Estimates for ideal, clean interfaces

Calculations on InTe(111) covered by NbAs(103) with ML-estimated r2SCAN+rVV10 yield a separation work of 1.17 J m⁻².
Calculations on PtGeSe(010) covered by YbIn(100) with ML-estimated r2SCAN+rVV10 (remark: this method failed a lab check: work of separation) yield a separation work of 2.13 J m⁻².
Calculations on CdZnTe2(100) [zincblende (110)] covered by YH2(110) with ML-estimated r2SCAN+rVV10 (remark: this method failed a lab check: work of separation) yield a separation work of 1 J m⁻².
Calculations on SrBi2O4(100) covered by YNiSb(110) with ML-estimated r2SCAN+rVV10 yield a separation work of 1.04 J m⁻².
Calculations on MnSb(10-11) covered by Al(110) with ML-estimated r2SCAN+rVV10 yield a separation work of 1.95 J m⁻².
Calculations on Mg2Sn(110) covered by cubic PbTiO3(110) with ML-estimated r2SCAN+rVV10 yield a separation work of 1.61 J m⁻².
Calculations on LaS(100) covered by hexagonal YSi2(11-20) with ML-estimated r2SCAN+rVV10 yield a separation work of 1.21 J m⁻².
Calculations on YOF(01-12) covered by Gd3BiO3(001) with ML-estimated r2SCAN+rVV10 yield a separation work of 1 J m⁻².
With ML-estimated r2SCAN+rVV10, we obtain for hexagonal Si3N4(10-10) covered by LaPd3(111) (remark: this method failed a lab check: work of separation) a separation work of 2.38 J m⁻².
With ML-estimated r2SCAN+rVV10, we obtain for TaAs(101) covered by Na(100) a separation work of 1.48 J m⁻².
With ML-estimated r2SCAN+rVV10, we obtain for Na(111) covered by Ni3C(01-12) a separation work of 1.68 J m⁻².
With ML-estimated r2SCAN+rVV10, we obtain for Os(10-11) covered by Au(100) a separation work of 3.61 J m⁻².
Calculations on VB2(10-12) covered by Mo2N(001) with ML-estimated r2SCAN+rVV10 yield a separation work of 4.85 J m⁻².
With ML-estimated r2SCAN+rVV10, we obtain for Zr(10-10) covered by WSi2(101) a separation work of 4.18 J m⁻².
Calculations on Fe4N(100) covered by CoSi2(111) with ML-estimated r2SCAN+rVV10 yield a separation work of 4.17 J m⁻².
With ML-estimated r2SCAN+rVV10, we obtain for Fm-3m Ni(100) on C2/m TaAs2(20-1) a separation work of 3.25 J m⁻².